Estimates from a network trained on simulations for materials that may not exist (not simulated directly)

Calculations on a-SiB$_{0.108}$C$_{0.243}$ (mass density 2.183 g cm⁻³) with ML-r2SCAN+rVV10 (remark: a learned potential made the glass) yield a formation energy of 0.4 eV/atom.
Calculations on a-SiAsSe (atomic ratio Si:As:Se = 13:16:71) with ML-r2SCAN+rVV10 (remark: a learned potential made the glass) yield a formation energy of -0.2 eV/atom.
Calculations on a-GeSeS (atomic ratio Ge:Se:S = 24:63:13) with ML-r2SCAN+rVV10 (remark: a learned potential made the glass) yield a formation energy of -0.1 eV/atom.
Calculations on a-Al–In–O (22.8 at.% Al, 17.2 at.% In and 60 at.% O) with ML-r2SCAN+rVV10 (remark: a learned potential made the glass) yield a formation energy of -2.6 eV/atom.